Estimates for ideal, clean interfaces

* cubic rubidium selenide (111)/orthorhombic perovskite yttrium scandate (110) interface: surrogate r²SCAN+rVV10 interfacial work of separation 0.8 J/m2
* cubic antiperovskite Na3OCl(100)/rutile-type cobalt(II) fluoride (100) interface: surrogate r²SCAN+rVV10 interfacial work of separation 1.4 J/m2
* Cu3Au-type NbIr3(100)/hexagonal vanadium aluminum carbide (0001) interface: surrogate r²SCAN+rVV10 interfacial work of separation 6.2 J/m2
* spinel zinc rhodium oxide (100)/orthorhombic strontium hafnate (010) interface: surrogate r²SCAN+rVV10 interfacial work of separation 2.3 J/m2